hexagonal AlCrO4F in P63/mmc, at 300 K
functional: ML-r²SCAN
isotopically pure lattice thermal conductivity: 6.0 W/(m K)

Cd2ZnS3 in Cc
functional: ML-r2SCAN+rVV10
mean lattice thermal conductivity with one isotope of each element at 300 K by the Boltzmann equation in r2SCAN: 7.5 W/(m K)

RaMg2Si2Se7 in Cmcm
functional: ML-r²SCAN
mean lattice thermal conductivity with one isotope of each element at 300 K by the Boltzmann equation in r2SCAN: 0.77 W/(m K)

tetragonal LiAl3As2S2 in P-4m2, temperature: 300
functional: ML-r²SCAN
mean lattice thermal conductivity with one isotope of each element at 300 K by the Boltzmann equation in r2SCAN: 31.1 W/(m K)

orthorhombic Pr2Si2TeO5 in Pbca
functional: ML-r²SCAN
mean lattice thermal conductivity with one isotope of each element at 300 K by the Boltzmann equation in r2SCAN: 2.54 W/(m K)

monoclinic SiTeS in P21/c, at 300 K
functional: ML-r2SCAN+rVV10
isotopically pure lattice thermal conductivity: 1.94 W/(m K)

Sr3Al3NbSi2O14 in P321
functional: ML-r²SCAN
mean lattice thermal conductivity with one isotope of each element at 300 K by the Boltzmann equation in r2SCAN: 2.76 W/(m K)

Sr3Al6Tl2Ga3N13 in P1, at 300 K
functional: ML-r²SCAN
isotopically pure lattice thermal conductivity: 7.4 W/(m K)

monoclinic Li5CoO4 in P2/c, at 300 K
functional: ML-r²SCAN
isotopically pure lattice thermal conductivity: 6.5 W/(m K)

BeAl2Zn2AsS4 in I4/mcm, temperature: 300
functional: ML-r²SCAN
mean lattice thermal conductivity with one isotope of each element at 300 K by the Boltzmann equation in r2SCAN: 10.7 W/(m K)

trigonal Mn6HgPb2Se9 in P-3
functional: ML-r²SCAN
mean lattice thermal conductivity with one isotope of each element at 300 K by the Boltzmann equation in r2SCAN: 0.49 W/(m K)

monoclinic BaAs8O14 in P2
functional: ML-r²SCAN
mean lattice thermal conductivity with one isotope of each element at 300 K by the Boltzmann equation in r2SCAN: 0.85 W/(m K)

triclinic C8H10N4O4 in P-1
functional: ML-r²SCAN
mean lattice thermal conductivity with one isotope of each element at 300 K by the Boltzmann equation in r2SCAN: 2.25 W/(m K)

triclinic La3HgAlSe7 in P1, at 300 K
functional: ML-r²SCAN
isotopically pure lattice thermal conductivity: 0.70 W/(m K)

orthorhombic Ho2TeS2 in Immm
functional: ML-r²SCAN
mean lattice thermal conductivity with one isotope of each element at 300 K by the Boltzmann equation in r2SCAN: 4.4 W/(m K)

rhombohedral Ga4AsPO11 in R32, temperature: 300
functional: ML-r2SCAN+D4
mean lattice thermal conductivity with one isotope of each element at 300 K by the Boltzmann equation in r2SCAN: 7.1 W/(m K)

hexagonal CsAs4O6Br in P6/mmm, at 300 K
functional: ML-r2SCAN+rVV10
isotopically pure lattice thermal conductivity: 4.2 W/(m K)

rhombohedral Ge2MoN4 in R3m
functional: ML-r²SCAN
mean lattice thermal conductivity with one isotope of each element at 300 K by the Boltzmann equation in r2SCAN: 114 W/(m K)

monoclinic CaAgScTe3 in P21/m
functional: ML-r2SCAN+rVV10
mean lattice thermal conductivity with one isotope of each element at 300 K by the Boltzmann equation in r2SCAN: 1.09 W/(m K)

Cu3As2O8 in Pnnm, at 300 K
functional: ML-r²SCAN
isotopically pure lattice thermal conductivity: 4.7 W/(m K)

rhombohedral LiTbO2 in R-3m, at 300 K
functional: ML-r2SCAN+rVV10
isotopically pure lattice thermal conductivity: 4.2 W/(m K)

K3VO4 in I-42m
functional: ML-r²SCAN
mean lattice thermal conductivity with one isotope of each element at 300 K by the Boltzmann equation in r2SCAN: 1.40 W/(m K)

hexagonal Am4OI6 in P6/m, at 300 K
functional: ML-r2SCAN+rVV10
isotopically pure lattice thermal conductivity: 0.50 W/(m K)

monoclinic SrBe(PO4)F in P21/c, at 300 K
functional: ML-r²SCAN
isotopically pure lattice thermal conductivity: 2.44 W/(m K)